Neural-network predictions

crystal	symmetry	case	method	remark	result
Hf0.9Sr0.1O1.63N0.18 on 1L MoS2	-	-	ML-r2SCAN with hybrid band edges	a learned potential made the glass; this method failed a lab check	electron injection barrier 2.7 eV
SrRhPtGe2	No. 129	-	ML-r2SCAN	-	shear modulus 47 GPa
Ag3PdF7	No. 8	-	ML-HSE06	-	ε_inf 4.3
junction between β-Al0.25In0.25Ga1.5O3 and β-AlIn0.25Ga0.75O3, (−201) orientation, at the in-plane lattice constant of β-In0.25Ga1.75O3	-	-	an ML model of a dielectric-dependent hybrid + spin-orbit coupling	this method failed a lab check	barrier height for electrons going from β-Al0.25In0.25Ga1.5O3 to β-AlIn0.25Ga0.75O3 0.5 eV
Li2ReN3	No. 63	-	ML-G0W0 with spin-orbit coupling	-	predicted band gap 1.9 eV
calcium orthoborate (013) surface	No. 58	-	ML-r2SCAN	-	surface energy per unit area 0.8 J m⁻²
film of monoclinic SrNb2O6(101) on monoclinic ScAl3N4(010) [wurtzite (11-20)]	-	-	ML-r2SCAN+rVV10 with HSE06 band edges	-	barrier height for holes going from SrNb2O6 to ScAl3N4 -1.6 eV
Ir host with Ca solute at T = 600 K	-	-	ML-r2SCAN	-	grain boundary segregation free energy -1.5 eV
BaBi3Tl3TiO12	No. 166	-	ML-r2SCAN	-	shear modulus 48 GPa
Ag3SbTe4	No. 121	v_{Ag} migration, ion charge: 1, path: the easiest	ML-HSE06 on a learned potential's paths	-	migration barrier 0.5 eV
Mn4V3P3N12O	No. 4	point defect Cl_{O}	ML-r2SCAN with HSE06 band edges	further charges may be stable	(0/+) charge transition level above the VBM 1.0 eV
W2Re (112) surface	No. 139	-	ML-r2SCAN	-	surface energy per unit area 3.5 J m⁻²
Hf20GeP7C12 (01-18) surface	No. 166	-	ML-PBEsol	-	E_vac − EF 3.8 eV
film of cubic BAs(111)A on rhombohedral KNdTe2(10-14)	-	-	ML-r2SCAN+rVV10 with HSE06 band edges	4f levels left out	barrier height for holes going from BAs to KNdTe2 0.6 eV
Sc2W3O12	Pbcn	V on Sc's site	ML-DD-RSH-CAM	further charges may be stable	(−/0) charge transition level above the VBM 5.7 eV
NaPrO2	P21/c	F on O's site, in the growth that favours it most	ML-r2SCAN with HSE06 band edges	further charges may be stable	defect formation energy at mid-gap -0.9 eV
non-crystalline 73.9Ta2O5-26.1SiO2 (mol%)	-	-	ML-r2SCAN	a learned potential made the glass	DC dielectric constant 15
Fe2ReO5	No. 85	-	ML-r2SCAN	-	valence-band hole effective mass 6 mₑ
LiGaCl4	P21/c	(100) surface, from the bulk band edges	ML-r2SCAN	-	valence band maximum below the vacuum level 8.4 eV
R-3m LaCuO2(01-12) on P42/nmc ZrO2(101), fit 2	-	-	ML-r2SCAN+rVV10	this method failed a lab check	W_sep 1.3 J m⁻²
MgRu6Ga5 (112) surface	No. 71	-	ML-r2SCAN	-	surface energy per unit area 1.9 J m⁻²
K2GdF5 (011) surface	No. 62	-	ML-r2SCAN	-	valence band maximum below the vacuum level 6.9 eV
Sr6La2Ti2MnS2O12	No. 12	-	ML-r2SCAN	-	valence-band hole effective mass 11 mₑ
non-crystalline In21Ge11Sb9Te59	-	-	ML-r2SCAN+rVV10	a learned potential made the glass	Young's modulus E 25 GPa